Neural-network predictions for known or invented materials (not calculations)

[ML-DFT (r2SCAN)] Zr4Au2C3 (R-3m, no. 166): interband ε2 at 0.75 eV = 37
[ML-DFT (r2SCAN)] La11Ta3O24 (P1, no. 1): maximum shear piezoelectric response d_shear = 9 pC/N
[ML-r2SCAN with HSE06 band edges] cubic ZrOS, fluorine substituting for sulfur (F_S) (remark: further charges may be stable): donor ionization energy (1+/0) = 0.0 eV
[ML-r2SCAN+rVV10 shifted to the HSE06 gap] Cs2GeBr2Cl4 (I4/mmm): lowest photon energy with direct absorption coefficient α_dir ≥ 10 μm⁻¹ = 4.0 eV